Machine-learning estimates for possibly hypothetical materials (not simulated directly)

We ran ML-r2SCAN, from the Fermi surface on cubic Hf3TiN4 (space group Pm-3m) and found that its direction-averaged plasma frequency is 7.67 eV. When orthorhombic Zn3Au2In9 (space group Immm) is calculated with ML-DFT-r2SCAN, the plasma energy is 6.38 eV. When tetragonal Y5Au4Al (space group P4/mmm) is calculated with ML-DFT-r2SCAN, the plasma energy is 4.21 eV. We ran ML-DFT-r2SCAN on tetragonal Sn4As3P (space group P4/mmm) and found that its plasma energy is 8.41 eV.